a-Ta0.9Al0.1O2.4 in contact with Si3Ge
functional: ML-r2SCAN with hybrid band edges
remark: a learned potential made the glass; this method failed a lab check
conduction band discontinuity ΔEc (positive if higher in Ta0.9Al0.1O2.4): 0.82 eV

amorphous Hf2P2O9 on monolayer WS2
functional: ML-r2SCAN with hybrid band edges
remark: a learned potential made the glass; this method failed a lab check
conduction band discontinuity ΔEc (positive if higher in Hf2P2O9): 2.22 eV

a-Pr0.9Hf0.1O1.13N0.28 in contact with GaN
functional: ML-r2SCAN with hybrid band edges
remark: a learned potential made the glass; this method failed a lab check; 4f levels left out
conduction band discontinuity ΔEc (positive if higher in Pr0.9Hf0.1O1.13N0.28): 0.95 eV

a-TaYS4 in contact with SiGe3
functional: ML-r2SCAN with hybrid band edges
remark: a learned potential made the glass; this method failed a lab check
conduction band discontinuity ΔEc (positive if higher in TaYS4): 1.18 eV

a-Ta0.9Sr0.1O1.71N0.43 in contact with GaN
functional: ML-r2SCAN with hybrid band edges
remark: a learned potential made the glass; this method failed a lab check
conduction band discontinuity ΔEc (positive if higher in Ta0.9Sr0.1O1.71N0.43): 0.94 eV

a-Nb0.8Zr0.2O1.46N0.63 in contact with GaN
functional: ML-r2SCAN with hybrid band edges
remark: a learned potential made the glass; this method failed a lab check
conduction band discontinuity ΔEc (positive if higher in Nb0.8Zr0.2O1.46N0.63): 0.16 eV

amorphous Ta0.7Mg0.3O2.05 on Ge
functional: ML-r2SCAN with hybrid band edges
remark: a learned potential made the glass; this method failed a lab check
conduction band discontinuity ΔEc (positive if higher in Ta0.7Mg0.3O2.05): 2.07 eV

a-Nd0.7Si0.3O1.65 in contact with 4H-SiC
functional: ML-r2SCAN with hybrid band edges
remark: a learned potential made the glass; this method failed a lab check; 4f levels left out
conduction band discontinuity ΔEc (positive if higher in Nd0.7Si0.3O1.65): 1.04 eV

a-Ge0.8Ta0.2O2.1 in contact with Si
functional: ML-r2SCAN with hybrid band edges
remark: a learned potential made the glass; this method failed a lab check
conduction band discontinuity ΔEc (positive if higher in Ge0.8Ta0.2O2.1): 0.86 eV

a-La0.7Er0.3O1.5 in contact with InGaAs2
functional: ML-r2SCAN with hybrid band edges
remark: a learned potential made the glass; this method failed a lab check; 4f levels left out
conduction band discontinuity ΔEc (positive if higher in La0.7Er0.3O1.5): 2.69 eV

a-Zr0.7Hf0.3O2 in contact with 4H-SiC
functional: ML-r2SCAN with hybrid band edges
remark: a learned potential made the glass; this method failed a lab check
conduction band discontinuity ΔEc (positive if higher in Zr0.7Hf0.3O2): 0.45 eV

a-Ga0.7Zr0.3O1.65 in contact with GaN
functional: ML-r2SCAN with hybrid band edges
remark: a learned potential made the glass; this method failed a lab check
conduction band discontinuity ΔEc (positive if higher in Ga0.7Zr0.3O1.65): 0.91 eV

a-Hf0.9Mg0.1O1.9 in contact with InGaAs2
functional: ML-r2SCAN with hybrid band edges
remark: a learned potential made the glass; this method failed a lab check
conduction band discontinuity ΔEc (positive if higher in Hf0.9Mg0.1O1.9): 2.92 eV

amorphous Al0.9Nd0.1O0.91N0.39 on 4H-SiC
functional: ML-r2SCAN with hybrid band edges
remark: a learned potential made the glass; this method failed a lab check; 4f levels left out
conduction band discontinuity ΔEc (positive if higher in Al0.9Nd0.1O0.91N0.39): 0.65 eV

a-Nd0.8Ga0.2S1.5 in contact with GaN
functional: ML-r2SCAN with hybrid band edges
remark: a learned potential made the glass; this method failed a lab check; 4f levels left out
conduction band discontinuity ΔEc (positive if higher in Nd0.8Ga0.2S1.5): 0.93 eV

a-Y0.5Zr0.5O1.5N0.17 in contact with monolayer WSe2
functional: ML-r2SCAN with hybrid band edges
remark: a learned potential made the glass; this method failed a lab check
conduction band discontinuity ΔEc (positive if higher in Y0.5Zr0.5O1.5N0.17): 2.15 eV

amorphous GeZnO3 on InP
functional: ML-r2SCAN with hybrid band edges
remark: a learned potential made the glass; this method failed a lab check
conduction band discontinuity ΔEc (positive if higher in GeZnO3): 0.85 eV

a-Hf0.8Si0.2Te1.6 in contact with 4H-SiC
functional: ML-r2SCAN with hybrid band edges
remark: a learned potential made the glass; this method failed a lab check
conduction band discontinuity ΔEc (positive if higher in Hf0.8Si0.2Te1.6): 0.51 eV

amorphous Ti0.9Si0.1O2 on monolayer WSe2
functional: ML-r2SCAN with hybrid band edges
remark: a learned potential made the glass; this method failed a lab check
conduction band discontinuity ΔEc (positive if higher in Ti0.9Si0.1O2): -0.28 eV

amorphous Si0.8Tm0.2O1.9 on monolayer MoS2
functional: ML-r2SCAN with hybrid band edges
remark: a learned potential made the glass; this method failed a lab check; 4f levels left out
conduction band discontinuity ΔEc (positive if higher in Si0.8Tm0.2O1.9): 2.85 eV

amorphous Dy0.9Si0.1O1.55 on GaN
functional: ML-r2SCAN with hybrid band edges
remark: a learned potential made the glass; this method failed a lab check; 4f levels left out
conduction band discontinuity ΔEc (positive if higher in Dy0.9Si0.1O1.55): 1.62 eV

amorphous Mg0.7Sc0.3O1.15 on Si
functional: ML-r2SCAN with hybrid band edges
remark: a learned potential made the glass; this method failed a lab check
conduction band discontinuity ΔEc (positive if higher in Mg0.7Sc0.3O1.15): 1.62 eV

a-InYO3 in contact with monolayer MoSe2
functional: ML-r2SCAN with hybrid band edges
remark: a learned potential made the glass; this method failed a lab check
conduction band discontinuity ΔEc (positive if higher in InYO3): 0.74 eV

a-Zr0.8Ti0.2O1.45N0.36 in contact with monolayer MoTe2
functional: ML-r2SCAN with hybrid band edges
remark: a learned potential made the glass; this method failed a lab check
conduction band discontinuity ΔEc (positive if higher in Zr0.8Ti0.2O1.45N0.36): 0.82 eV